Neural-network predictions for possibly hypothetical materials (not simulated directly).

ML-RPBE predicts that tetragonal SrIn2SiAs4(102) (No. 121) has a γ_surf of 0.33 J/m2.

ML-r2SCAN+rVV10 predicts that orthorhombic AlSnGeAs(100) (No. 31) has a γ_surf of 0.95 J/m2.